Surrogate-model predictions

| Formula | Symmetry | System | Functional | Remark | Result |
|---|---|---|---|---|---|
| monoclinic HfO2 | - | complex of Zr substituting for Hf and a Co atom at an interstitial site | surrogate HSE06 | shallow levels aren't counted | transition level above valence band (+1/0) 4.05 eV |
| rutile SnO2 | P42/mnm | nearest-neighbour configuration of Al substituting for Sn and a single Si atom replacing Sn | surrogate HSE06 | shallow levels aren't counted | transition level above valence band (+2/+1) 0.07 eV |
| diamond cubic Si | Fd-3m | Au on the Si site paired with Au at a Si site | ML-estimated HSE06 | - | binding energy evaluated at the conduction band's bottom 1.27 eV |
| β-Si3N4 | - | selenium atom occupying a nitrogen site paired with the nitrogen vacancy | ML-estimated HSE06 | shallow levels aren't counted | +1/0 ionization level above the VBM 2.11 eV |
| HfZrO4 | Pc | Na_Zr-Zn_Zr complex, an ordered alloy | surrogate HSE06 | shallow levels aren't counted | location of ε(-3/-5) above the valence band edge 2.2 eV |
| bulk 2H-MoS2 | - | V_Mo defect immediately neighbouring Zn at a site normally held by Mo | ML-predicted HSE06 | - | binding energy associated with Zn_Mo(-1) + v_Mo(-1) → Zn_Mo–v_Mo(-2) 1.18 eV |
| β-Ga2O3 | C2/m | complex of substitutional La on the Ga sublattice and Ti on the Ga site | ML-estimated HSE06 | - | pair binding energy (La_Ga(0) + Ti_Ga(0) → La_Ga–Ti_Ga(0)) 0.05 eV |
| α-Al2O3 | - | Cu_Al–V_Al pair in charge state -5 | estimated r2SCAN | - | hopping barrier for long-range diffusion 2.26 eV |
| crystalline InGaZnO4, with Ga and Zn ordered in rows | - | complex of K in place of one In atom and substitutional Sb on the In sublattice | estimated HSE06 | shallow levels aren't counted | +1/0 level relative to the VBM 0.51 eV |
| alpha-GaN | - | S on N's site next to W on Ga's site | surrogate HSE06 | - | binding energy evaluated at mid-gap -0.66 eV |
| alpha-quartz SiO2 | P3221 | V_Si vacancy beside N replacing an O atom | ML-HSE06 | - | binding energy (positive if they attract) (N_O(-1) + v_Si(-2) → N_O–v_Si(-3)) 1.03 eV |
| CdTe | - | Ru interstitial in the 0 charge state, zinc-blende | ML-r2SCAN | - | activation energy for migration 0.76 eV |
| wurtzite AlN | - | Si atom occupying a N site beside Fe in place of one Al atom | surrogate HSE06 | - | stabilization energy of the pair in Fe_Al(0) + Si_N(+2) → Fe_Al–Si_N(+2) 1.7 eV |
| CuAu-type InGaAs2 | - | single Mn atom replacing Ga as a nearest neighbour of a single As vacancy, an ordered alloy | ML-estimated HSE06 | - | binding energy (positive if they attract) (Fermi level at the conduction band's bottom) 0.72 eV |
| 4H-SiC | - | interstitial N beside a Te_Si substitution | estimated HSE06 | - | energy gain upon Te_Si(+2) + N_i(-1) → Te_Si–N_i(+1) 1.41 eV |
| BeO | - | Zr interstitial [+4], wurtzite | ML-estimated r2SCAN | - | migration barrier 2.84 eV |